Machine-learning estimates for known or invented materials (not first-principles results)

We ran ML-r²SCAN on amorphous Ga47Mo35P18 oxide (remark: a learned potential made the glass) and found that its static relative permittivity ε_r is 8. We ran ML-r²SCAN on amorphous Al–N–H (83 at.% Al, 5 at.% N and 12 at.% H, density 2.337 g/cm³) (remark: a learned potential made the glass) and found that its static relative permittivity ε_r is 16. When amorphous Si₀.₅₆B₀.₂₅Y₀.₁₉Ox is calculated with ML-r²SCAN (remark: a learned potential made the glass), the static relative permittivity ε_r is 6.1. When amorphous InSiSnOx (In:Si:Sn = 80:15:5) is calculated with ML-r²SCAN (remark: a learned potential made the glass), the static relative permittivity ε_r is 14. When amorphous La–H (56 at.% La and 44 at.% H, density 1.873 g/cm³) is calculated with ML-r²SCAN (remark: a learned potential made the glass), the static relative permittivity ε_r is 16. We ran ML-r²SCAN on amorphous Hf77Mo12Al11 oxide (remark: a learned potential made the glass) and found that its static relative permittivity ε_r is 18. When amorphous Si₀.₃₇W₀.₂₇Ga₀.₂₁Sn₀.₁₅Ox is calculated with ML-r²SCAN (remark: a learned potential made the glass), the static relative permittivity ε_r is 7.1. When amorphous Zr–C–N–Te (20 at.% Zr, 39 at.% C, 18 at.% N and 23 at.% Te, density 2.934 g/cm³) is calculated with ML-r²SCAN (remark: a learned potential made the glass), the static relative permittivity ε_r is 18. We ran ML-r²SCAN on amorphous Si50Mg37B13 oxide (remark: a learned potential made the glass) and found that its static relative permittivity ε_r is 6.0. When amorphous LiSnOx (Li:Sn = 76:24) is calculated with ML-r²SCAN (remark: a learned potential made the glass), the static relative permittivity ε_r is 11. We ran ML-r²SCAN on amorphous Si-Ca-Zr-O-N (cation ratio Si:Ca:Zr = 70:20:10, N/(N+O) = 0.55) (remark: a learned potential made the glass) and found that its static relative permittivity ε_r is 10. When amorphous Ta₀.₃₉Pb₀.₃₃Bi₀.₂₈Ox is calculated with ML-r²SCAN (remark: a learned potential made the glass), the static relative permittivity ε_r is 23. We ran ML-r²SCAN on amorphous B-Ti-La-O-N (cation ratio B:Ti:La = 81:12:7, N/(N+O) = 0.17) (remark: a learned potential made the glass) and found that its static relative permittivity ε_r is 7.2. We ran ML-r²SCAN on amorphous Ge₀.₆₆Al₀.₂P₀.₁₄Ox (remark: a learned potential made the glass) and found that its static relative permittivity ε_r is 5.8. We ran ML-r²SCAN on amorphous Ge25Se58Te17 (remark: a learned potential made the glass) and found that its static relative permittivity ε_r is 10. We ran ML-r²SCAN on amorphous Si-Al-O-N (cation ratio Si:Al = 89:11, N/(N+O) = 0.27) (remark: a learned potential made the glass) and found that its static relative permittivity ε_r is 5.3. We ran ML-r²SCAN on amorphous Mg₀.₆₂Lu₀.₃₈Ox (remark: a learned potential made the glass) and found that its static relative permittivity ε_r is 13. We ran ML-r²SCAN on amorphous Ta37Si35Au17Ge11 oxide (remark: a learned potential made the glass) and found that its static relative permittivity ε_r is 10. We ran ML-r²SCAN on amorphous Ta₀.₃₈Zr₀.₂₆Hf₀.₂₄Mg₀.₁₂Ox (remark: a learned potential made the glass) and found that its static relative permittivity ε_r is 20. When amorphous Nb₀.₅₉Ti₀.₄₁Ox is calculated with ML-r²SCAN (remark: a learned potential made the glass), the static relative permittivity ε_r is 27. We ran ML-r²SCAN on amorphous Si-Ca-O-N (cation ratio Si:Ca = 84:16, N/(N+O) = 0.61) (remark: a learned potential made the glass) and found that its static relative permittivity ε_r is 8. We ran ML-r²SCAN on amorphous Si₀.₅₉Al₀.₃₃P₀.₀₈Ox (remark: a learned potential made the glass) and found that its static relative permittivity ε_r is 4.6. When amorphous Ga₀.₆₂Sn₀.₂₆Al₀.₁₂Ox is calculated with ML-r²SCAN (remark: a learned potential made the glass), the static relative permittivity ε_r is 12. We ran ML-r²SCAN on amorphous Y-Zr-Mg-O-N (cation ratio Y:Zr:Mg = 73:18:9, N/(N+O) = 0.28) (remark: a learned potential made the glass) and found that its static relative permittivity ε_r is 21.